Surrogate-model predictions for possibly hypothetical materials (not simulated directly)

When FeAg$_3$ (Pmmm) is calculated with ML-r2SCAN meta-GGA, the Poisson's ratio is 0.365.
We ran ML-r2SCAN meta-GGA on Ru$_2$NiSc$_6$ (Fmmm) and found that its density of states at the Fermi energy is 0.529 per eV per atom.
We ran ML-r2SCAN meta-GGA on Sr2ZnGa (P4/mmm) and found that its LSPR quality factor −ε′/ε″ (λ = 633 nm) is 0.68.
We ran ML-r2SCAN meta-GGA on CuSbTe (P3m1) and found that its F$_{vib}$ including zero-point energy at 50 K is 18.1 meV atom⁻¹.